Estimates from a network trained on simulations for materials that may not exist (not first-principles results):

With ML-r²SCAN+rVV10, we obtain for the (332) face of cubic Y4Bi3 [I-43d] a surface energy of 1.06 J/m^2.
With ML-DFT-r2SCAN, we obtain for monoclinic Pa2Ti3As4O21 [Pm] a predicted energy band gap of 3.05 eV.
Calculations on triclinic LuNi11Sn4Au2 [P1] with ML-DFT-r2SCAN yield a G of 51 GPa.
With ML-r²SCAN+rVV10, we obtain for double-layer FeC2N2Se2 (remark: this method failed a lab check) a W_sep of 0.226 J/m^2.
With ML-r²SCAN with HSE06 band edges, we obtain for Al on Be's site in Zn3BeO4 [Pmn21] (remark: further charges may be stable) a (1+/0) thermodynamic transition level above the valence band edge of 3.46 eV.
With ML-DFT-r2SCAN, we obtain for Mg5AgIn2 [Imm2] a ħω_p of 6.34 eV.
Calculations on the (0001) face of rhombohedral TaNS [R-3m] with ML-DFT-r2SCAN yield an ionization potential (IP) of 6.80 eV.
Calculations on V3Rh on InAlAs2(110) with ML-DFT-r2SCAN yield an interface energy per unit area of 1.02 J/m^2.
Calculations on the H–Co exchange defect in orthorhombic Co5H16 [Pmma] (charge: 0) with ML-DFT-r2SCAN yield an energy cost of swapping two nearby atoms of 2.26 eV.
Calculations on CuUI6 [C2] (at 300 K) with ML-r²SCAN+rVV10 yield a lattice thermal conductivity κl in the absence of isotopic disorder of 0.45 W m⁻¹ K⁻¹.
Calculations on a-TaSiSbTe (atomic ratio Ta:Si:Sb:Te = 32:33:19:16) with ML-r²SCAN+rVV10 (remark: a learned potential made the glass) yield a Young's modulus (Y) of 75 GPa.
With ML-r²SCAN+U, we obtain for monoclinic LiGdCu6O8 [P2/m] a hole mass of 1.44 m_0.
With ML-r²SCAN+rVV10, we obtain for a-Si24.7Hf12.7O38.2N24.4 (remark: a learned potential made the glass) a formation energy of -2.38 eV atom⁻¹.
With ML-DFT-HSE06, we obtain for Mg2FeWO6 [R3] a high-frequency dielectric constant of 4.40.
Calculations on a HfRh3 contact on 6H-SiC(0001) with ML-DFT-r2SCAN yield an interface energy per unit area of 0.90 J/m^2.
With ML-DFT-r2SCAN, we obtain for tetragonal Rh2Pt6Sn [P42/mnm] (remark: without LO-TO splitting) a top zone-centre optical mode of 220 cm-1.